Predictions of a model fitted to DFT (not first-principles results):

ML-r2SCAN+rVV10 run on AgSnTe2 [R-3m] finished: compressional wave velocity = 3.56 km s⁻¹